Learned estimates of DFT results for real and hypothetical materials (not calculations)

compound & space group & method & remark & result \\
\hline
a-IGTO (Sn:In:Ga = 49:37:14) & - & ML-r²SCAN+rVV10 & a learned potential made the glass & energy of formation ΔE$_f$ -1.8 eV per atom \\
Hf2Ag & P63/mmc & ML-DFT-r2SCAN & without LO-TO splitting & ω$_{max}$(Γ) 164 cm⁻¹ \\
MgCl2·2H2O & C2/m & ML-r²SCAN+rVV10 & without LO-TO splitting & ω$_{max}$(Γ) 3643 cm⁻¹ \\
film of Ga$_2$Se$_3$(010) on ZnGa$_2$O$_4$(100) & - & ML-r²SCAN+rVV10 & this method failed a lab check & work of separation 1.4 J/m^2 \\